Note: every value here is a machine-learned estimate of the named method's result; none was calculated or measured. Some random noise has been added.

Within ML-HSE06, the binding energy (separated minus paired, all defects neutral) for the nearest-neighbour pair of the O_Si substitutional defect and Sc on the Si sublattice in silicon comes to 3.4 eV.
Turning to the first-neighbour pair formed by As substituting for Ge and Ca occupying one Ge site in SiGe (F-43m) (remark: all defects neutral), the ML-HSE06 pairwise binding energy amounts to about 1.6 eV.
Turning to the complex formed when the Co interstitial joins a dopant-vacancy complex of composition B4V in Si (Fd-3m), the ML-HSE06 interstitial trapping energy (energy before capture minus energy after, neutral charge states throughout) amounts to 1.96 eV.
Based on ML-HSE06, the neutral binding energy (referenced to the two isolated neutral defects, positive if pairing is favoured) for Al substituting for Ge in the first coordination shell of Ag substituting for Si in SiGe, ordered as zinc blende (the real alloy is random) is estimated at 0.8 eV.
[ML-HSE06] The total neutral-cluster binding energy for the vacancy-dopant cluster PGa3V in Si (Fd-3m) is 5.46 eV.
Method: ML-HSE06; property: defect binding energy (pair and separate parts all uncharged, positive means bound); structure: a pair of adjacent defects in germanium comprising Cr at a site normally held by Ge and the H_Ge substitutional defect; value: 1.6 eV.
We consider interstitial Pd bound to the dopant-decorated vacancy P4V in Ge (Fd-3m) (remark: all defects neutral), for which the ML-HSE06 interstitial trapping energy is 3.4 eV.
The predicted attachment energy (one extra neutral interstitial joining a neutral cluster, positive if bound) for the vacancy-centred Mg4V cluster in silicon with a single Co interstitial attached, using ML-HSE06, is about 2.5 eV.
Estimated interstitial trapping energy (energy before capture minus energy after, neutral charge states throughout) for an extra Pd atom between lattice sites held at the dopant-decorated vacancy Ge2V in Si (ML-HSE06): about 3.46 eV.
Within the ML-HSE06 approximation, the neutral binding energy (referenced to the two isolated neutral defects, positive if pairing is favoured) for the nearest-neighbour configuration of Nb on a host lattice site and one Zr atom in an interstitial position in silicon takes the value 1.5 eV.
The ML-HSE06 prediction for the pair binding strength (energy by which the neutral pair lies below its separate neutral constituents) of a defect pair in SiGe with the Se-on-Ge substitution next to a single Nb atom replacing Si is 1.35 eV.
The ML-HSE06 result for the defect-defect binding energy of the nearest-neighbour pair of interstitial Nb and an interstitial S atom in SiGe (F-43m) (remark: all defects neutral) is 1.0 eV.
ML-HSE06 puts the binding energy (separated minus paired, all defects neutral) for an interstitial N atom as a nearest neighbour of one Cu atom in an interstitial position in silicon at about 1.9 eV.
What does ML-HSE06 give for the neutral-interstitial binding energy of the complex formed when Fe at an interstitial site joins a vacancy with three Bi on neighbouring lattice sites in silicon? 1.5 eV.
The entry for substitutional P on the Si site and C on the Ge sublattice side by side in SiGe, ordered as zinc blende (the real alloy is random) records the ML-HSE06 association energy (energy released on pairing, with all species neutral) as about -0.2 eV.
For reference, the ML-HSE06 binding energy (separated minus paired, all defects neutral) for the nearest-neighbour pair of Cr at an interstitial site and Ni at a site normally held by Ge in SiGe is about 2.23 eV.
For the Zn_Si substitutional defect next to the Pt_i defect in SiGe, ordered as zinc blende (the real alloy is random) (remark: all defects neutral), the defect-pair binding energy at the ML-HSE06 level of theory is about 1.21 eV.
The ML-HSE06 value of the trap binding energy (last interstitial only, all species neutral, positive if trapped) for the defect in Si (Fd-3m) made by adding Fe at an interstitial site to the vacancy-centred InV cluster is 2.44 eV.
